Rough figures, taken from calculations and perturbed at random.

In the approximate r2SCAN meta-GGA description of O-site F neighboring Hf-site Sr in HfO2 (Pca21), the lowest energy found at a separation of 3.26 Å relative to the nearest-neighbor pair (charge state -1) is 0.53 eV.
For substitutional Sb on Si site 13 (5 Ti and 4 Si neighbors) in the film of the amorphous Ti0.33Si0.67/Si contact (sample 4), approximate HSE06+SOC gives the segregation energy relative to the bulk as 0.6 eV.
The value we adopt for the approximate HSE06 hybrid DFT E_m (3D) of Na(i) migration in rhombohedral LiTaO3 (1+ charge state) is about 2.58 eV.
Checked the approximate r2SCAN meta-GGA double donor level (+2/+1) above E_v for O-site Cl neighboring O-site N in sapphire (Al2O3) and got 0.02 eV.
The approximate PBE0 functional places the binding energy of the complex (positive = bound) for F(O) (q = +1) + N(O) (q = 0) → (F(O)-N(O)) (q = +1) for O-site F neighboring O-site N in corundum (Al2O3) at about 0.29 eV.
For C on O's site next to Sc on Zr's site in monoclinic ZrO2 (P21/c) (remark: C_O–Sc_Zr(+3) has rearranged away from the named sites; the host may rearrange around C_O(+4)), approximate HSE06 hybrid DFT gives the binding energy of the complex (positive = bound) for C(O) (q = +4) + Sc(Zr) (q = -1) → (C(O)-Sc(Zr)) (q = +3) as about 1.73 eV.
As for O-site F neighboring Y-site Zr in C-type Y2O3, the binding energy of the complex (positive = bound) for neutral pair from neutral constituents with approximate HSE06 hybrid DFT comes out at about 0.54 eV.
